# Values estimated by a neural network for materials that may not exist

interface between CuPd(110) and Mg-terminated potassium magnesium fluoride (001)
functional: ML-r2SCAN+rVV10 with HSE06 band edges
electron barrier height: 4.9 eV

Os(0001) on SrF2(111) (fluorite structure)
functional: ML-r2SCAN+rVV10 with HSE06 band edges
electron barrier height: 3.8 eV